Calculated results with some random noise added

Q: What does approximate HSE06 give for a nearest-neighbor Ga_Zr–Si_Zr pair in m-zirconia (remark: the host may rearrange around Ga_Zr–Si_Zr(+1); the host may rearrange around Ga_Zr–Si_Zr(+2))?
A: The transition level above valence band (+2/+1) is 0.23 eV.

Q: What does approximate HSE06 give for Oᵢ in cubic indium oxide?
A: The transition level above valence band (0/-2) is 2.07 eV.

Q: What does approximate HSE06 give for Lu on Hf's site next to S on O's site in monoclinic HfO2 in P21/c (remark: a level of Lu_Hf–S_O may be missing)?
A: The transition level above valence band (+1/-1) is 1.94 eV.

Q: What does approximate HSE06 give for a nearest-neighbor Ca_Ga–Zn_Ga pair in monoclinic gallium oxide (remark: the host may rearrange around Ca_Ga–Zn_Ga(+1))?
A: The transition level above valence band (+1/0) is 0.98 eV.

Task: estimate the approximate HSE06 result for a nearest-neighbor Al_Si–Hf_Si pair in beta-silicon nitride (remark: some electrons of Al_Si–Hf_Si(-2) may be the host's own; some electrons of Al_Si–Hf_Si(-3) may be the host's own).
Answer: transition level above valence band (-2/-3) 5.07 eV

Task: estimate the approximate HSE06 result for a nearest-neighbor B_Mg–Ga_Mg pair in MgO (magnesium oxide) (remark: B_Mg–Ga_Mg(-2) has rearranged away from the named sites).
Answer: transition level above valence band (0/-2) 5.74 eV

Q: What does approximate HSE06 give for N on O's site next to N on O's site in cubic Y2O3 in Ia-3?
A: The transition level above valence band (+3/+2) is 1.61 eV.

Task: estimate the approximate HSE06 result for O_P in InP (indium phosphide) (remark: at or just beyond a band edge in HSE06).
Answer: transition level above valence band (0/-1) 1.02 eV